ML estimates for real and hypothetical materials.

ML-DFT (r2SCAN) run on K2B12Cl12 in R-3 finished: hole mass (in the ab plane) = 16 m_e
ML-DFT (r2SCAN) run on CaTeB in Pmma, neutral Ca vacancy finished: change of the net moment by a vacancy = 0.00 μB
ML-r2SCAN+rVV10 shifted to the HSE06 gap run on Bi2SSeCl2 in P3m1 finished: refractive index at 589 nm (across c) = 3.1
ML-r2SCAN+U and HSE06 run on MoO in Pmmn finished: ionic permittivity = 5
ML-DFT (r2SCAN) run on EuCdSi in P63mc finished: spin polarisation at Fermi level = 90 %
ML-DFT (r2SCAN) run on K8Y2PbO10 in R-3 finished: predicted least direct gap with spin-orbit coupling = 1.4 eV
ML-DFT (r2SCAN) run on Ti2NiCa16 in R3m finished: interband ε2 (0.5 eV) = 85
ML-r2SCAN+rVV10 run on Ni2CaPo2 in P4/mbm finished: states at Fermi level = 0.6 per eV per atom